Machine-learning estimates, not calculations

We ran estimated HSE06 on a pair made of a lutetium-for-hafnium substitution and a tin-for-hafnium substitution in monoclinic hafnium oxide (P2$_1$/c) (remark: shallow levels aren't counted) and found that its (0/-1) level relative to the valence band maximum is 0.58 eV.